glassy Nb0.86Si0.14O2.43
functional: ML-r2SCAN with HSE06's shift
remark: a learned potential made the glass; this method failed a lab check
estimated Tauc band gap: 4.22 eV

amorphous Si87P13 oxynitride with 50% N
functional: ML-r2SCAN with HSE06's shift
remark: a learned potential made the glass; this method failed a lab check
estimated Tauc band gap: 5.15 eV

a-Al₁₇.₅Si₁₅.₆Ca₅.₈O₅₆.₈N₄.₃
functional: ML-r2SCAN with HSE06's shift
remark: a learned potential made the glass; this method failed a lab check
estimated Tauc band gap: 5.96 eV

glassy Al0.76Mg0.2P0.04O1.44
functional: ML-r2SCAN with HSE06's shift
remark: a learned potential made the glass; this method failed a lab check
estimated Tauc band gap: 5.37 eV

glassy silicon strontium oxynitride (Si0.72Sr0.28O0.354N0.911)
functional: ML-r2SCAN with HSE06's shift
remark: a learned potential made the glass; this method failed a lab check
estimated Tauc band gap: 4.39 eV

glassy Al0.48In0.48B0.04Ox
functional: ML-r2SCAN with HSE06's shift
remark: a learned potential made the glass; this method failed a lab check
estimated Tauc band gap: 3.15 eV

amorphous Hf62Zr30Co8 oxynitride with 50% N
functional: ML-r2SCAN with HSE06's shift
remark: a learned potential made the glass; this method failed a lab check
estimated Tauc band gap: 3.05 eV

glassy Se0.62Sb0.21Ge0.17
functional: ML-r2SCAN with HSE06's shift
remark: a learned potential made the glass; this method failed a lab check
estimated Tauc band gap: 1.58 eV

glassy Sn0.48Hf0.3Si0.13W0.09O2.09
functional: ML-r2SCAN with HSE06's shift
remark: a learned potential made the glass; this method failed a lab check
estimated Tauc band gap: 3.79 eV

glassy zirconium aluminum strontium lanthanum oxynitride (Zr0.77Al0.11Sr0.07La0.05O0.964N0.591)
functional: ML-r2SCAN with HSE06's shift
remark: a learned potential made the glass; this method failed a lab check
estimated Tauc band gap: 3.31 eV

amorphous Ge19S39Te42
functional: ML-r2SCAN with HSE06's shift
remark: a learned potential made the glass; this method failed a lab check
estimated Tauc band gap: 0.95 eV

amorphous Sb33Ge3Se64
functional: ML-r2SCAN with HSE06's shift
remark: a learned potential made the glass; this method failed a lab check
estimated Tauc band gap: 1.38 eV

glassy Sb0.38Lu0.27Se0.25Te0.1
functional: ML-r2SCAN with HSE06's shift
remark: a learned potential made the glass; this method failed a lab check
estimated Tauc band gap: 1.13 eV

glassy Ba0.83B0.11Mg0.06O1.05
functional: ML-r2SCAN with HSE06's shift
remark: a learned potential made the glass; this method failed a lab check
estimated Tauc band gap: 3.70 eV

amorphous Hf35B35Si30 oxide
functional: ML-r2SCAN with HSE06's shift
remark: a learned potential made the glass; this method failed a lab check
estimated Tauc band gap: 6.11 eV

amorphous La56Mo36Sr8 oxide
functional: ML-r2SCAN with HSE06's shift
remark: a learned potential made the glass; this method failed a lab check
estimated Tauc band gap: 4.22 eV

glassy Nb0.71Sn0.29O2.35
functional: ML-r2SCAN with HSE06's shift
remark: a learned potential made the glass; this method failed a lab check
estimated Tauc band gap: 4.07 eV

amorphous Hf60P22B18 oxide
functional: ML-r2SCAN with HSE06's shift
remark: a learned potential made the glass; this method failed a lab check
estimated Tauc band gap: 5.91 eV

glassy Te0.42Si0.32Se0.26
functional: ML-r2SCAN with HSE06's shift
remark: a learned potential made the glass; this method failed a lab check
estimated Tauc band gap: 1.46 eV

glassy Si0.63Y0.28Hf0.09O1.86
functional: ML-r2SCAN with HSE06's shift
remark: a learned potential made the glass; this method failed a lab check
estimated Tauc band gap: 6.35 eV

glassy Al0.6Si0.31Mg0.09O1.61
functional: ML-r2SCAN with HSE06's shift
remark: a learned potential made the glass; this method failed a lab check
estimated Tauc band gap: 5.87 eV

glassy Nb0.45Ga0.39Si0.16O2.03
functional: ML-r2SCAN with HSE06's shift
remark: a learned potential made the glass; this method failed a lab check
estimated Tauc band gap: 4.48 eV

amorphous Zr63Zn29P8 oxide
functional: ML-r2SCAN with HSE06's shift
remark: a learned potential made the glass; this method failed a lab check
estimated Tauc band gap: 5.10 eV

glassy Ta0.82Si0.11Zr0.07O2.41
functional: ML-r2SCAN with HSE06's shift
remark: a learned potential made the glass; this method failed a lab check
estimated Tauc band gap: 4.76 eV